Estimated by a model fitted to DFT

Calculations on Ag(110) (Fm-3m) on top of Pt2Si(112) (I4/mmm) with surrogate r2SCAN+rVV10 yield a work of separation W_sep of 2.6 J/m².
Calculations on Cmcm SrSn(010) on P21/m TaS3(10-1) with surrogate r2SCAN+rVV10 yield a work of separation W_sep of 0.9 J/m².
Calculations on LaYO3(001) (Pnma) on top of SrHCl(001) (P4/nmm) with surrogate r2SCAN+rVV10 yield a work of separation W_sep of 0.4 J/m².
With surrogate r2SCAN+rVV10, we obtain for Y4C5(010) (Pbam) on top of BiCuS2(001) (Pnma) (remark: this method failed a lab check: work of separation) a work of separation W_sep of 2.4 J/m².
Calculations on TaB2(0001) (P6/mmm) on top of Zr5Al3C(0001) (P63/mcm) with surrogate r2SCAN+rVV10 yield a work of separation W_sep of 4.7 J/m².
With surrogate r2SCAN+rVV10, we obtain for PdTe2(0001) (P-3m1) on top of SnTe(111) (Fm-3m) (remark: this method failed a lab check: work of separation) a work of separation W_sep of 0.4 J/m².
Calculations on CaO2(001) (I4/mmm) on top of GaP(110) (F-43m) with surrogate r2SCAN+rVV10 yield a work of separation W_sep of 1.8 J/m².
With surrogate r2SCAN+rVV10, we obtain for the Cu(001)/MgB-terminated MgB2(10−14) interface (remark: this method has passed no lab check, and failed one on pairs that react) a work of separation W_sep of 2.8 J/m².
Calculations on PbTiO3(100) (P4mm) on top of ZnSe(110) (F-43m) with surrogate r2SCAN+rVV10 yield a work of separation W_sep of 0.6 J/m².
With surrogate r2SCAN+rVV10, we obtain for NbRh3(110) (Pm-3m) on top of AlN(11-20) (P63mc) (remark: this method failed a lab check: work of separation) a work of separation W_sep of 2.7 J/m².
Calculations on LaRu2(100) (Fd-3m) on top of AlSb(100) (F-43m) with surrogate r2SCAN+rVV10 (remark: this method failed a lab check: work of separation) yield a work of separation W_sep of 2.6 J/m².
Calculations on NbN(100) (Fm-3m) on top of GdNbO4(110) (C2/c) with surrogate r2SCAN+rVV10 (remark: this method failed a lab check: work of separation) yield a work of separation W_sep of 1.4 J/m².
With surrogate r2SCAN+rVV10, we obtain for Ti2N(210) (P42/mnm) on top of PdCoO2(01-12) (R-3m) a work of separation W_sep of 3.9 J/m².
With surrogate r2SCAN+rVV10, we obtain for Cu3Au(110) (Pm-3m) on top of ThSiO4(110) (I41/amd) (remark: this method failed a lab check: work of separation) a work of separation W_sep of 1.2 J/m².
Calculations on Ti(10-11) (P63/mmc) on top of TiRu(100) (Pm-3m) with surrogate r2SCAN+rVV10 yield a work of separation W_sep of 5.8 J/m².
With surrogate r2SCAN+rVV10, we obtain for HfMo2(100) (Fd-3m) on top of NdSF(001) (P4/nmm) (remark: this method failed a lab check: work of separation) a work of separation W_sep of 2.4 J/m².